Y3Au7Si4 (P4332) was studied in ML-r2SCAN, quasi-harmonic to first order, where its mean linear thermal expansion at 300 K by r2SCAN equals 14.0 10⁻⁶/K. Within ML-r2SCAN, quasi-harmonic to first order, Sc5IrBi2 (Pnma) is found to have a mean linear thermal expansion at 300 K by r2SCAN of 11.9 10⁻⁶/K. Sc2TiO5 (Pnma) was studied in ML-r2SCAN, quasi-harmonic to first order, where its mean linear thermal expansion at 300 K by r2SCAN equals 7.7 10⁻⁶/K. AgErO2 (R-3m) was studied in ML-r2SCAN, quasi-harmonic to first order, where its mean linear thermal expansion at 300 K by r2SCAN equals 3.4 10⁻⁶/K. Within ML-r2SCAN, quasi-harmonic to first order, V3Co6Ru5Pt3W3 (Pmm2) is found to have a mean linear thermal expansion at 300 K by r2SCAN of 7.8 10⁻⁶/K. Within ML-r2SCAN, quasi-harmonic to first order, Co2SbSe (P-6m2) is found to have a mean linear thermal expansion at 300 K by r2SCAN of 13.5 10⁻⁶/K. Within ML-DFT-r2SCAN, Ca5Ga6Co6Sb2 (F-43m) is found to have a mean linear thermal expansion at 300 K of 16.1 ppm/K. Within ML-r2SCAN, quasi-harmonic to first order, K6Bi2O (Amm2) is found to have a mean linear thermal expansion at 300 K by r2SCAN of 31.2 10⁻⁶/K. Within ML-r2SCAN, quasi-harmonic to first order, ZrGeBi4S4O6 (I41/amd) is found to have a mean linear thermal expansion at 300 K by r2SCAN of 12.3 10⁻⁶/K. MgBe3SiB3V3O18 (P-6c2) was studied in ML-r2SCAN, quasi-harmonic to first order, where its mean linear thermal expansion at 300 K by r2SCAN equals 2.4 10⁻⁶/K. Within ML-r2SCAN, quasi-harmonic to first order, Ra3SrSi2O8 (R-3) is found to have a mean linear thermal expansion at 300 K by r2SCAN of 12.6 10⁻⁶/K. Ti2NbSb (P42/mmc) was studied in ML-DFT-r2SCAN, where its mean linear thermal expansion at 300 K equals 8.9 ppm/K. CrGeNbO6 (Immm) was studied in ML-DFT-r2SCAN, where its mean linear thermal expansion at 300 K equals 4.8 ppm/K. C3N (P6322) was studied in ML-DFT-r2SCAN, where its mean linear thermal expansion at 300 K equals 6.3 ppm/K. PtMg2 (Pnnm) was studied in ML-DFT-r2SCAN, where its mean linear thermal expansion at 300 K equals 12.9 ppm/K. Within ML-DFT-r2SCAN, WRu3 (P21/m) is found to have a mean linear thermal expansion at 300 K of 6.7 ppm/K.